# Neural-network predictions for materials that may not exist

With ML-DFT (r2SCAN), we obtain for Ni5InP [P4/mmm] a reflectance at 650 nm of 62.9 %. With ML-DFT (r2SCAN), we obtain for tetragonal Ca2Cu4GeSi3 [P-4m2, No. 115] an imaginary part of the dielectric constant due to interband transitions at 0.75 eV of 31.2. Calculations on tetragonal Ta2Fe2Ru3 [I4/mmm, No. 139] with ML-DFT (r2SCAN) yield an imaginary part of the dielectric constant due to interband transitions at 1.5 eV of 30.6. Calculations on MnAuAg [F-43m] with ML-DFT (r2SCAN) yield a solar absorptance α_s (opaque) of 31.6 %. With ML-r2SCAN+rVV10, we obtain for Tl2NaPaTe4 [P2/m] a highest lattice vibrational frequency of 178 1/cm. With ML-r2SCAN+rVV10 and r2SCAN, we obtain for monoclinic CaYSmSe4 [P2/m, No. 10] an electron-polaron mass m_pol of 0.59 m_0. With ML-r2SCAN shifted to the HSE06 gap, we obtain for Na4Sc3AsS8 [R-3m] an energy at which direct absorption first reaches 1 per micrometre of 2.96 eV. With ML-hybrid DFT (HSE06), we obtain for ScTaC2O8 [I-42d] a sub-gap reflectivity R of 0.098.